* tetragonal InLa$_{14}$Mg (P4/mmm): ML-r2SCAN meta-GGA formation energy -0.08 eV/atom
* V$_{3}$B$_{2}$(100)/In$_{4}$Se$_{3}$(010) junction: ML-r²SCAN+rVV10 (remark: this method failed a lab check) work of separation 2.43 J/m²
* tetragonal Ga$_{4}$Li (I4/mmm): ML-r2SCAN meta-GGA resistivity at 300 K 16.3 μΩ cm
* Pb4ZrTi3O12 (I4mm), N on O's site: ML-r²SCAN with HSE06 band edges (remark: further charges may be stable) transition level above valence band (0/-1) 0.71 eV